Surrogate-model predictions

With ML-estimated r2SCAN+rVV10, we obtain for the tetragonal Sn(101)/δ-ZnCl2(110) interface (remark: this method failed a lab check: work of separation) a work of separation of 0.5 J m⁻².
With ML-estimated r2SCAN+rVV10, we obtain for the fcc Cu(110)/tetragonal SnO2(110) interface (remark: this method failed a lab check: work of separation) a work of separation of 1.67 J m⁻².
With ML-estimated r2SCAN+rVV10, we obtain for Nb(110) on top of Y2SiO5(−111) (remark: this method failed a lab check: a work of adhesion's change between two substrates) a work of separation of 1.5 J m⁻².
Calculations on Cmcm HfGe2(021) on P6/mmm YB2(10-10) with ML-estimated r2SCAN+rVV10 yield a work of separation of 3.37 J m⁻².
Calculations on Ir(001) on top of LaGaO3(010) with ML-estimated r2SCAN+rVV10 (remark: this method failed a lab check: a work of adhesion's change between two substrates) yield a work of separation of 2.26 J m⁻².
Calculations on the orthorhombic Cu3Ge(100)/tetragonal Na2HgO2(110) interface with ML-estimated r2SCAN+rVV10 (remark: this method failed a lab check: work of separation) yield a work of separation of 0.79 J m⁻².
With ML-estimated r2SCAN+rVV10, we obtain for the NaCl-type ThGe(100)/orthorhombic BaZnF4(010) interface (remark: this method failed a lab check: work of separation) a work of separation of 0.85 J m⁻².
With ML-estimated r2SCAN+rVV10, we obtain for P63/mmc AlTi4N3(0001) on P212121 GeF2(101) (remark: this method failed a lab check: work of separation) a work of separation of 2.58 J m⁻².
With ML-estimated r2SCAN+rVV10, we obtain for the orthorhombic IrSi(011)/tetragonal Hf2Si(101) interface a work of separation of 3.52 J m⁻².
With ML-estimated r2SCAN+rVV10, we obtain for the orthorhombic Ta5B6(010)/tetragonal RbN3(001) interface (remark: this method failed a lab check: work of separation) a work of separation of 2.16 J m⁻².
Calculations on the cubic ZrRh3(100)/orthorhombic K2Se3(110) interface with ML-estimated r2SCAN+rVV10 (remark: this method failed a lab check: work of separation) yield a work of separation of 2.23 J m⁻².
With ML-estimated r2SCAN+rVV10, we obtain for Mg(0001) on top of B-terminated TiB2(0001) (remark: this method has passed no lab check, and failed one on pairs that react) a work of separation of 3.72 J m⁻².
Calculations on the cubic ScF3(110)/tetragonal AgAlSe2(110) interface with ML-estimated r2SCAN+rVV10 yield a work of separation of 0.9 J m⁻².
Calculations on the tetragonal BaNb4O6(100)/tetragonal AgInS2(110) interface with ML-estimated r2SCAN+rVV10 (remark: this method failed a lab check: work of separation) yield a work of separation of 1.73 J m⁻².
Calculations on the fcc Cu(110)/cubic CuCl(110) interface with ML-estimated r2SCAN+rVV10 (remark: this method failed a lab check: work of separation) yield a work of separation of 1.49 J m⁻².
With ML-estimated r2SCAN+rVV10, we obtain for the hexagonal Pm(0001)/monoclinic Pt6Si5(001) interface a work of separation of 4 J m⁻².
Calculations on the cubic Ta3Al2C(100)/δ-NbN(100) interface with ML-estimated r2SCAN+rVV10 yield a work of separation of 3.68 J m⁻².
With ML-estimated r2SCAN+rVV10, we obtain for Be(0001) on In2O3(110) (bixbyite structure) (remark: this method failed a lab check: a work of adhesion's change between two substrates) a work of separation of 2.56 J m⁻².
Calculations on the tetragonal BaO2(001)/cubic RuS2(100) interface with ML-estimated r2SCAN+rVV10 yield a work of separation of 0.71 J m⁻².
With ML-estimated r2SCAN+rVV10, we obtain for P63/mmc TiSe(10-10) on Fd-3m TiW(110) [bcc (110)] a work of separation of 2.61 J m⁻².
With ML-estimated r2SCAN+rVV10, we obtain for the orthorhombic ScSi(111)/fcc Pt(110) interface a work of separation of 4.76 J m⁻².
With ML-estimated r2SCAN+rVV10, we obtain for TiAl(101) on top of TiO2-terminated SrTiO3(001) (remark: this method failed a lab check: a work of adhesion's change between two substrates) a work of separation of 2.16 J m⁻².
Calculations on the cubic ZrRh3(111)/cubic SrPd2(111) interface with ML-estimated r2SCAN+rVV10 yield a work of separation of 2.91 J m⁻².
Calculations on the rhombohedral NaScO2(10-14)/rhombohedral CuInO2(01-12) interface with ML-estimated r2SCAN+rVV10 yield a work of separation of 1.35 J m⁻².
With ML-estimated r2SCAN+rVV10, we obtain for Fm-3m Au(100) on P6/mmm BaAg5(10-10) a work of separation of 2.2 J m⁻².
Calculations on Pm-3m TaIr3(111) on P63/mmc Zr(0001) with ML-estimated r2SCAN+rVV10 yield a work of separation of 5.26 J m⁻².
Calculations on the cubic Yb(111)/cubic BAs(111)B interface with ML-estimated r2SCAN+rVV10 (remark: this method failed a lab check: work of separation) yield a work of separation of 2.19 J m⁻².
With ML-estimated r2SCAN+rVV10, we obtain for the fcc Cu(110)/hexagonal ScB2(0001) interface a work of separation of 4.1 J m⁻².
With ML-estimated r2SCAN+rVV10, we obtain for the MAX-phase Ti2GaN(0001)/rhombohedral Bi2Se3(0001) interface (remark: this method failed a lab check: work of separation) a work of separation of 2.94 J m⁻².
Calculations on the hexagonal Si3N4(0001)/trigonal Er2O2Se(0001) interface with ML-estimated r2SCAN+rVV10 yield a work of separation of 3.31 J m⁻².
With ML-estimated r2SCAN+rVV10, we obtain for the cubic K2SiF6(111)/orthorhombic SiSe2(100) interface a work of separation of 0.11 J m⁻².
Calculations on the cubic TiRu(100)/trigonal SnS2(0001) interface with ML-estimated r2SCAN+rVV10 (remark: this method failed a lab check: work of separation) yield a work of separation of 4.05 J m⁻².